Surrogate-model predictions for possibly hypothetical materials:

Ge0.71875Si0.28125/ZnTe0.125Se0.875 on GaAs(001)
functional: ML-HSE06 + spin-orbit coupling
remark: this method failed a lab check
conduction band offset of ZnSe0.875Te0.125 with respect to Si0.28125Ge0.71875: 0.10 eV

AlAs/AlN on In0.375Al0.625N(0001)
functional: ML-HSE06 + spin-orbit coupling
remark: this method failed a lab check
conduction band offset of AlN with respect to AlAs: 0.79 eV

GaSb0.3125P0.6875/AlSb on AlAs(001)
functional: ML-HSE06 + spin-orbit coupling
remark: this method failed a lab check
conduction band offset of AlSb with respect to GaP0.6875Sb0.3125: -0.30 eV

Mg0.875Hg0.125Te/MgTe0.6875Se0.3125 on In0.75Al0.25As(001)
functional: ML-HSE06 + spin-orbit coupling
remark: this method failed a lab check
conduction band offset of MgSe0.3125Te0.6875 with respect to Hg0.125Mg0.875Te: 0.16 eV

Hg0.375Zn0.625S/InAs0.75Sb0.25 on InSb(001)
functional: ML-HSE06 + spin-orbit coupling
remark: this method failed a lab check
conduction band offset of InAs0.75Sb0.25 with respect to Hg0.375Zn0.625S: -0.01 eV

In0.0625Ga0.9375As0.0625Sb0.9375/AlSb0.625As0.375 on AlAs(001)
functional: ML-HSE06 + spin-orbit coupling
remark: this method failed a lab check
conduction band offset of AlAs0.375Sb0.625 with respect to In0.0625Ga0.9375As0.0625Sb0.9375: -0.13 eV

Al0.25In0.75As/In0.375Al0.625As0.5Sb0.5 on GaSb(001)
functional: ML-HSE06 + spin-orbit coupling
remark: this method failed a lab check
conduction band offset of In0.375Al0.625As0.5Sb0.5 with respect to In0.75Al0.25As: 0.72 eV

InAs/Hg0.1875Zn0.1875Mg0.625S0.625Se0.375 on InP(001)
functional: ML-HSE06 + spin-orbit coupling
remark: this method failed a lab check
conduction band offset of Hg0.1875Zn0.1875Mg0.625S0.625Se0.375 with respect to InAs: 0.69 eV

GaP0.75As0.25/GaP on AlP(001)
functional: ML-HSE06 + spin-orbit coupling
remark: this method failed a lab check
conduction band offset of GaP with respect to GaAs0.25P0.75: -0.06 eV

In0.1875Al0.5Ga0.3125N/Al0.9375In0.0625N on GaN(0001)
functional: ML-HSE06 + spin-orbit coupling
remark: this method failed a lab check
conduction band offset of In0.0625Al0.9375N with respect to In0.1875Al0.5Ga0.3125N: 1.01 eV

Si/GaAs on Si(001)
functional: ML-HSE06 + spin-orbit coupling
remark: this method failed a lab check
conduction band offset of GaAs with respect to Si: 0.40 eV

Hg0.0625Mg0.9375Te/MgTe on CdTe(001)
functional: ML-HSE06 + spin-orbit coupling
remark: this method failed a lab check
conduction band offset of MgTe with respect to Hg0.0625Mg0.9375Te: 0.21 eV

AlSb0.125As0.875/In0.125Ga0.875As0.9375P0.0625 on GaP0.625Sb0.375(001)
functional: ML-HSE06 + spin-orbit coupling
remark: this method failed a lab check
conduction band offset of In0.125Ga0.875As0.9375P0.0625 with respect to AlAs0.875Sb0.125: -0.25 eV

GaAs0.4375P0.5625/In0.8125Al0.1875As0.25P0.75 on InP(001)
functional: ML-HSE06 + spin-orbit coupling
remark: this method failed a lab check
conduction band offset of In0.8125Al0.1875As0.25P0.75 with respect to GaAs0.4375P0.5625: 0.00 eV

Al0.1875Ga0.8125As0.625P0.375/GaAs0.625P0.375 on InP(001)
functional: ML-HSE06 + spin-orbit coupling
remark: this method failed a lab check
conduction band offset of GaAs0.625P0.375 with respect to Al0.1875Ga0.8125As0.625P0.375: -0.11 eV

InAs0.75Sb0.25/In0.375Ga0.625Sb on InP(001)
functional: ML-HSE06 + spin-orbit coupling
remark: this method failed a lab check
conduction band offset of In0.375Ga0.625Sb with respect to InAs0.75Sb0.25: 0.75 eV

GaSb0.625As0.375/Ga0.75In0.25As on Al0.3125Ga0.6875As0.75Sb0.25(001)
functional: ML-HSE06 + spin-orbit coupling
remark: this method failed a lab check
conduction band offset of In0.25Ga0.75As with respect to GaAs0.375Sb0.625: -0.48 eV

Zn0.6875Hg0.3125Se/GaSb0.9375As0.0625 on InP(001)
functional: ML-HSE06 + spin-orbit coupling
remark: this method failed a lab check
conduction band offset of GaAs0.0625Sb0.9375 with respect to Hg0.3125Zn0.6875Se: 0.77 eV

In0.625Al0.375As/In0.1875Al0.8125As0.125P0.875 on AlAs0.5625P0.4375(001)
functional: ML-HSE06 + spin-orbit coupling
remark: this method failed a lab check
conduction band offset of In0.1875Al0.8125As0.125P0.875 with respect to In0.625Al0.375As: 0.01 eV

GaSb/In0.625Al0.375As0.8125Sb0.1875 on InAs0.8125P0.1875(001)
functional: ML-HSE06 + spin-orbit coupling
remark: this method failed a lab check
conduction band offset of In0.625Al0.375As0.8125Sb0.1875 with respect to GaSb: -0.47 eV

InP0.6875As0.3125/Mg0.5Hg0.5Se on GaSb(001)
functional: ML-HSE06 + spin-orbit coupling
remark: this method failed a lab check
conduction band offset of Hg0.5Mg0.5Se with respect to InAs0.3125P0.6875: -0.04 eV

Al0.125Ga0.875As0.25P0.75/Al0.9375Ga0.0625As0.625P0.375 on GaAs(001)
functional: ML-HSE06 + spin-orbit coupling
remark: this method failed a lab check
conduction band offset of Al0.9375Ga0.0625As0.625P0.375 with respect to Al0.125Ga0.875As0.25P0.75: -0.16 eV

Hg0.125Cd0.875Te/CdS0.125Te0.875 on CdTe(110)
functional: ML-HSE06 + spin-orbit coupling
remark: this method failed a lab check
conduction band offset of CdS0.125Te0.875 with respect to Hg0.125Cd0.875Te: -0.06 eV

Al0.5625Ga0.4375As0.875P0.125/InP0.6875As0.3125 on GaAs(001)
functional: ML-HSE06 + spin-orbit coupling
remark: this method failed a lab check
conduction band offset of InAs0.3125P0.6875 with respect to Al0.5625Ga0.4375As0.875P0.125: -0.60 eV

Cd0.9375Zn0.0625Te/Cd0.4375Hg0.5625Te on CdTe(110)
functional: ML-HSE06 + spin-orbit coupling
remark: this method failed a lab check
conduction band offset of Hg0.5625Cd0.4375Te with respect to Zn0.0625Cd0.9375Te: -0.67 eV

Cd0.75Hg0.25Te/MgTe on ZnSe0.25Te0.75(001)
functional: ML-HSE06 + spin-orbit coupling
remark: this method failed a lab check
conduction band offset of MgTe with respect to Hg0.25Cd0.75Te: 1.08 eV

In0.1875Al0.625Ga0.1875As0.375P0.625/AlP on Ge(110)
functional: ML-HSE06 + spin-orbit coupling
remark: this method failed a lab check
conduction band offset of AlP with respect to In0.1875Al0.625Ga0.1875As0.375P0.625: -0.32 eV

Mg0.375Cd0.125Zn0.5O/Al0.75In0.25N on GaN(10−10)
functional: ML-HSE06 + spin-orbit coupling
remark: this method failed a lab check
conduction band offset of In0.25Al0.75N with respect to Mg0.375Cd0.125Zn0.5O: 0.25 eV

In0.4375Ga0.5625As0.375Sb0.625/Mg0.3125Zn0.6875Te on In0.25Al0.75As(001)
functional: ML-HSE06 + spin-orbit coupling
remark: this method failed a lab check
conduction band offset of Zn0.6875Mg0.3125Te with respect to In0.4375Ga0.5625As0.375Sb0.625: 0.70 eV

GaAs/Zn0.5Hg0.5S on Hg0.5625Zn0.4375S0.5Se0.5(110)
functional: ML-HSE06 + spin-orbit coupling
remark: this method failed a lab check
conduction band offset of Hg0.5Zn0.5S with respect to GaAs: -0.51 eV

ZnSe/Ge0.96875Si0.03125 on InP(001)
functional: ML-HSE06 + spin-orbit coupling
remark: this method failed a lab check
conduction band offset of Si0.03125Ge0.96875 with respect to ZnSe: -0.35 eV

GaP0.625As0.375/GaAs on GaP(001)
functional: ML-HSE06 + spin-orbit coupling
remark: this method failed a lab check
conduction band offset of GaAs with respect to GaAs0.375P0.625: -0.09 eV